Machine-learning estimates, not calculations

Compound; Theory; Remark; Work of separation [J/m²]
I41md NbP(101) on Fm-3m NdSe(100); ML-r2SCAN+rVV10; -; 2.17
P63/mmc Ru(0001) on a R-3m RbSmO2(0001) substrate; ML-r2SCAN+rVV10; this method failed a lab check: work of separation; 0.49
P63/mcm Zr5Si3(0001) on a F-43m CdS(111)A substrate; ML-r2SCAN+rVV10; this method failed a lab check: work of separation; 2.51
I4/mmm VNi3(001) on a Pm-3m TaIr3(100) substrate; ML-r2SCAN+rVV10; -; 5.8
Fm-3m AgCl(110) on a R-3m Ba3As2O8(01-12) substrate; ML-r2SCAN+rVV10; -; 0.99
I4/mmm In(101) on F-43m AlSb(110); ML-r2SCAN+rVV10; this method failed a lab check: work of separation; 0.74
Fm-3m TaC(100) on a F-43m GaN(100) substrate; ML-r2SCAN+rVV10; this method failed a lab check: work of separation; 3.46
P21/c Bi2O3(10-1) on Fm-3m YN(100); ML-r2SCAN+rVV10; -; 0.56